Estimates, from a fitted model

For each compound: ML-estimated band gap [electronvolts]; ML-estimated bulk modulus [gigapascals]; ML-estimated characteristic Debye temperature [kelvins]; ML-estimated formation enthalpy [eV/atom]; ML-estimated fusion temperature [K]
SiCl3: 6.31, 7.1, 150, -1.32, 225
KYO2: 6.05, 85, 460, -3.09, 2234
Cs0.75K2.25Nb9Se4O32: 3.39, 68, 360, -2.31, 1277
TeI2: 1.48, 13.0, 110, -0.09, 544
Cs2InAgF6 (Fm-3m): 4.63, 45.6, 220, -2.60, 1023
Zn0.6Ni2.4V2O8 (zinc nickel vanadium oxide): 2.17, 133, 520, -1.94, 1483
ZnSe0.5O0.5: 2.34, 93, 320, -1.27, 1614
SrScCuSe3 (strontium scandium copper selenide) (Cmcm): 1.70, 55, 250, -1.65, 1482
Sr0.9Ba0.1MnV2Ag2O8: 2.05, 87, 320, -2.11, 1276
Li4As2I3: 2.06, 18.8, 190, -0.93, 805
Ni0.01Sb1.99S3: 1.69, 27.2, 210, -0.28, 823
Sb0.96Bi0.04SI: 1.84, 20.4, 150, -0.32, 696
K2MnH9 (potassium manganese hydride): 3.54, 18.2, 350, -0.12, 597
ZnK2SiS4: 3.97, 24.8, 250, -1.27, 1141
SrGdCuO3Cl: 1.73, 86, 340, -2.69, 1603
K2Cd0.06S8Si2Hg2.94: 2.87, 25.7, 180, -0.80, 919
CsPbBr1.01Cl1.99: 2.70, 18.8, 140, -1.58, 796
SnH5CI2.75Br0.25N2: 1.60, 9.9, 150, -0.30, 533
NaFe0.6Mn0.4Sb: 0.36, 35.0, 210, -0.32, 1007
CsNi0.97Zn0.03CO3F (P-6m2): 4.20, 49.9, 310, -1.90, 1177
BiAsTeSe2 (R-3m): 0.35, 46.7, 190, -0.19, 811
K2Bi8S13: 1.07, 35.1, 190, -0.50, 1013
Te2CeAg: 1.10, 47.1, 180, -1.15, 1488
AgAs0.6Sb0.4PbS3 (P21/c): 1.69, 31.9, 170, -0.31, 848
Sn0.16Ca0.84Se (tin calcium selenide): 2.39, 52, 280, -1.91, 1767
Sc6Tl3Sb5Te12: 0.41, 35.7, 190, -0.86, 1243
Zn0.98Ag0.02SeO3: 4.66, 61, 340, -1.30, 937
Lu0.3Tm0.7VO4 (lutetium thulium vanadium oxide): 3.64, 141, 410, -3.16, 1986
HS2: 2.98, 9.1, 210, -0.03, 317
In3AgS5 (indium silver sulfide): 1.76, 64, 220, -0.65, 1285
VBi(SO4)2: 2.27, 43.4, 340, -1.65, 971
PbSc2S3.76Te0.24: 1.53, 69, 290, -1.66, 1573